Machine-learning estimates, not calculations

Pm-3m LaPd3(100) on C2/m TiO(201) / ML-r2SCAN+rVV10 / work of separation 2.83 J/m^2
cubic YPd3 (111) with a cubic Pd3Sn (111) overlayer / ML-r2SCAN+rVV10 / work of separation 3.37 J/m^2
monoclinic TaSe3 (10-1) with a monoclinic Co2Al9 (101) overlayer / ML-r2SCAN+rVV10 / work of separation 0.88 J/m^2
tetragonal Nb4N5 (100) with a hexagonal Mg (10-10) overlayer / ML-r2SCAN+rVV10 / work of separation 2 J/m^2
face-centered cubic Al (100) with a monoclinic Pt3Si (11-1) overlayer / ML-r2SCAN+rVV10 / work of separation 3.68 J/m^2
tetragonal ZnSiAs2 (100) with a cubic ZnAl2O4 (100) overlayer / ML-r2SCAN+rVV10 / work of separation 1.11 J/m^2
orthorhombic Sr3Sn2O7 (100) with an orthorhombic PtGe2 (110) overlayer / ML-r2SCAN+rVV10 (remark: this method failed a lab check: work of separation) / work of separation 0.96 J/m^2
body-centered cubic Ta (110) with a cubic LaRh2 (110) overlayer / ML-r2SCAN+rVV10 / work of separation 4.38 J/m^2